Calculated results with some random noise added

monoclinic ZrO2 (P2_1/c), Mg–vacancy complex (Mg(Zr)–V(O))
functional: approximate DFT-HSE06
remark: the host may rearrange around Mg_Zr–v_O(+2)
transition level above valence band (+2/0): 1.45 eV

wurtzite GaN (P63mc), C on N's site next to Sc on Ga's site
functional: approximate DFT-HSE06
transition level above valence band (+3/0): 0.22 eV

low quartz (SiO2), As–C complex (As(Si)–C(O))
functional: approximate DFT-HSE06
remark: As_Si–C_O can rearrange into a lower defect
transition level above valence band (0/-1): 5.32 eV

ZrSiO4 (I4_1/amd), F–vacancy complex (F(O)–V(Zr))
functional: approximate DFT-HSE06
remark: the host may rearrange around F_O–v_Zr(+1)
transition level above valence band (+1/-1): 1.79 eV

beta-Ga2O3, S–Sn complex (S(O)–Sn(Ga))
functional: approximate DFT-HSE06
transition level above valence band (+3/+1): 1.18 eV

monoclinic HfO2 (P2_1/c), Sc–Ta complex (Sc(Hf)–Ta(Hf))
functional: approximate DFT-HSE06
transition level above valence band (0/-1): 4.53 eV